Rough figures, taken from calculations and perturbed at random

cubic Y2O3 in Ia-3, Ge on Y's site / approximate HSE06 hybrid DFT (remark: some electrons of Ge_Y(-2) may be the host's own) / transition level ε(2-/-) measured from the VBM 5.38 eV
aluminium nitride, Ge-on-Al substitution neighboring a N monovacancy / approximate HSE06 hybrid DFT / binding energy of the complex (isolated defects minus complex) for (Ge_{Al}-V_{N})^{+} formed from Ge_{Al}^{+} + V_{N}^{0} 1.11 eV
gallium monophosphide, Cd-on-Ga substitution neighboring a P monovacancy / approximate HSE06 hybrid DFT / transition level ε(2-/-) measured from the VBM 1.66 eV
La2O3 in P-3m1, Sc migration by the vacancy mechanism, hexagonal, on La's site, paired with a vacancy of La, charge -3 / approximate HSE06 hybrid DFT / migration energy for two-dimensional diffusion in the (0 0 1) plane 1.53 eV
beta-Si3N4 in P63/m, Mg on Si's site next to P on Si's site / approximate HSE06 hybrid DFT / binding energy of the complex (isolated defects minus complex) for p-type limit, E_F = E_v 0.78 eV
3C-carborundum, B-on-C substitution neighboring a B-on-Si substitution / approximate HSE06 hybrid DFT / binding energy of the complex (isolated defects minus complex) for (B_{C}-B_{Si})^{+} formed from B_{C}^{+} + B_{Si}^{0} 1.94 eV
HfZrO4 in Pc, Sc on Hf's site next to W on Hf's site, an ordered alloy / approximate HSE06 hybrid DFT (remark: some electrons of Sc_Hf–W_Hf(-4) may be the host's own; some electrons of Sc_Hf–W_Hf(-5) may be the host's own) / transition level ε(5-/4-) measured from the VBM 5.73 eV
gallium mononitride, Cd-on-Ga substitution neighboring a Cd-on-Ga substitution / approximate HSE06 hybrid DFT / transition level ε(-/0) measured from the VBM 0.13 eV
zinc-blende GaAs in F-43m, Si on Ga's site next to a vacancy of As / approximate HSE06 hybrid DFT (remark: Si_Ga–v_As can rearrange into a lower defect; v_As can rearrange into a lower defect) / binding energy of the complex (isolated defects minus complex) for (Si_{Ga}-V_{As})^{2+} formed from Si_{Ga}^{+} + V_{As}^{+} 0.08 eV
cadmium(II) telluride, Na interstitial migration, +1 charge state / approximate r2SCAN meta-GGA / E_mig for 3D diffusion 0.48 eV
monoclinic hafnium(IV) oxide, Ba-on-Hf substitution neighboring a C-on-O substitution / approximate HSE06 hybrid DFT (remark: the host may rearrange around Ba_Hf–C_O(+6); Ba_Hf–C_O(+6) may not be converged; the host may rearrange around Ba_Hf(0); the host may rearrange around C_O(+6); C_O(+6) may not be converged) / binding energy of the complex (isolated defects minus complex) for (Ba_{Hf}-C_{O})^{6+} formed from Ba_{Hf}^{0} + C_{O}^{6+} 1.78 eV
germanium(IV) oxide in P3121, S interstitial migration, α-quartz, +2 charge state / approximate HSE06 hybrid DFT / E_mig for 3D diffusion 0.77 eV